{"formula": "S5I2O18", "sg": "No. 15", "xc": "ML-HSE06 hybrid DFT", "electronic permittivity": 2.95}
{"formula": "Ca2AgF8", "sg": "Immm", "xc": "ML-HSE06 hybrid DFT", "electronic permittivity": 2.76}
{"formula": "magnesium tungsten nitride (MgWN3)", "sg": "No. 1", "xc": "ML-r2SCAN meta-GGA", "electronic permittivity": 8.00}
{"formula": "Al2Te3 (aluminum telluride)", "sg": "No. 44", "xc": "ML-r²SCAN and r²SCAN+rVV10", "electronic permittivity": 7.07}
{"formula": "Ac3P3N8", "sg": "P4332", "xc": "ML-r2SCAN meta-GGA", "electronic permittivity by r2SCAN": 5.54}
{"formula": "chalcopyrite copper iron sulfide", "xc": "ML-HSE06 hybrid DFT", "electronic permittivity": 10.2}
{"formula": "Sc2YSbO7", "sg": "No. 74", "xc": "ML-r2SCAN meta-GGA", "electronic permittivity": 4.19}
{"formula": "cesium gadolinium silver telluride (CsGd2Ag3Te5)", "sg": "No. 63", "xc": "ML-HSE06, on the structure from r²SCAN+rVV10", "electronic permittivity in HSE06": 8.1}
{"formula": "barium nickel hydride (BaNiH6)", "sg": "No. 166", "xc": "ML-r2SCAN meta-GGA", "electronic permittivity": 4.46}
{"formula": "V4CoWS2O16", "sg": "No. 14", "xc": "ML-HSE06 hybrid DFT", "electronic permittivity": 3.81}
{"formula": "BaAgCuSiTe4", "sg": "No. 82", "xc": "ML-r2SCAN meta-GGA", "electronic permittivity by r2SCAN": 9.2}
{"formula": "Pr4Ti4V2ZnO20", "sg": "No. 227", "xc": "ML-r2SCAN meta-GGA", "electronic permittivity": 6.19}
{"formula": "sodium protactinium chloride (Na2PaCl6)", "sg": "No. 136", "xc": "ML-HSE06 hybrid DFT", "electronic permittivity": 2.63}
{"formula": "CH4MgN3", "sg": "No. 14", "xc": "ML-r²SCAN and r²SCAN+rVV10", "electronic permittivity": 2.86}
{"formula": "barium niobium oxide (Ba2Nb2O7)", "sg": "No. 63", "xc": "ML-r2SCAN meta-GGA", "electronic permittivity by r2SCAN": 4.57}
{"formula": "Na24LaAlSe3N8", "sg": "No. 1", "xc": "ML-r2SCAN meta-GGA", "electronic permittivity": 4.66}
{"formula": "Y2HfAg2SO5", "sg": "No. 63", "xc": "ML-r2SCAN meta-GGA", "electronic permittivity": 5.24}
{"formula": "Y2NiSiO6", "sg": "Pc", "xc": "ML-r²SCAN+U and PBEsol+U", "electronic permittivity": 4.34}
{"formula": "MgTeSe2", "sg": "No. 12", "xc": "ML-r2SCAN meta-GGA", "electronic permittivity by r2SCAN": 13.2}
{"formula": "Bi4TiSi2O12", "sg": "No. 4", "xc": "ML-r²SCANh", "electronic permittivity": 4.38}
{"formula": "YHf2InAu2O10", "sg": "No. 15", "xc": "ML-r2SCAN meta-GGA", "electronic permittivity": 5.20}
{"formula": "CuGaTeO", "sg": "No. 9", "xc": "ML-HSE06 hybrid DFT", "electronic permittivity": 7.38}
{"formula": "SrYLuO4", "sg": "Pca21", "xc": "ML-HSE06 hybrid DFT", "electronic permittivity": 3.65}
{"formula": "RbMgCl3 (rubidium magnesium chloride)", "sg": "No. 221", "xc": "ML-r²SCAN+U and HSE06", "electronic permittivity": 2.74}